ML-r2SCAN predicts that Gd3Ta9InCN6 (space group Cmmm, no. 65) has an enthalpy of formation of -1.06 eV per atom.
ML-r2SCAN predicts that Sr3Na7Sb4 (space group C2/m, no. 12) has an ωp of 0.81 eV.
ML-r2SCAN+rVV10 predicts that 27.4Y2O3·30.6TiO2·25.5HfO2·16.6SiO2 glass (remark: a learned potential made the glass) has an energy of formation from the elements of -3.62 eV per atom.
ML-DD-RSH-CAM gives Pm(Li) in Li4RuH4F (space group P-1, no. 2) (remark: further charges may be stable; 4f levels left out) an ε(0/1-) − Ev of 2.96 eV.
ML-r2SCAN with HSE06 band edges gives the Ti3Cu4/Ge(100) metal-semiconductor junction (remark: this method failed a lab check) a Schottky barrier to the conduction band of 0.47 eV.
an ML model of a learned potential predicts that 67.7SiO2·26.5MgO·5.8Al2O3 glass has a dens. of 2.42 g/cm³.
ML-r2SCAN predicts that Zn2SeTe (space group P-4m2, no. 115) has a mean linear CTE at 300 K of 8.3 ppm/°C.
ML-r2SCAN gives Ag8Zn4MnGd3F28 (space group Pm, no. 6) a predicted E_gap of 1.05 eV.
ML-r2SCAN+rVV10 gives LaReO4(CO3) (space group Iba2) a compression modulus of 44.4 GPa.
ML-r2SCAN gives 74.9SiO2·7La2O3·9.6TiO2·8.6MgO glass (remark: a learned potential made the glass) a form. energy of -3.04 eV per atom.
ML-r2SCAN+rVV10 with HSE06 band edges gives orthorhombic LaGaO3(001) contacted by cubic TaC(100) (remark: this method failed a lab check) a Schottky barrier to the conduction band of 1.56 eV.
ML-r2SCAN+rVV10 predicts that 38.1Al2O3·56.1HfO2·5.8Nb2O5 glass (remark: a learned potential made the glass) has an E of 149 GPa.
ML-r2SCAN with HSE06's shift gives Al0.47Ca0.25Te0.21Nb0.07O0.979N0.381 glass (remark: a learned potential made the glass; this method failed a lab check) a predicted Tauc band gap of 3.58 eV.
ML-r2SCAN, with HSE06's ε∞ gives MoMnO4 (space group Cmcm, no. 63) a static dielectric constant ε0 of 8.5.
ML-r2SCAN with HSE06 band edges gives the Cr3Si/c-BN(110) metal-semiconductor junction (remark: this method failed a lab check) a Schottky barrier to the conduction band of 3.10 eV.
ML-r2SCAN with HSE06 band edges predicts that P(Se) in Fe20Sb3P9Se9S3 (space group P-1, no. 2) (in the growth limit that most favours this defect) (remark: further charges may be stable) has a formation energy (EF = Eg/2) of 0.58 eV.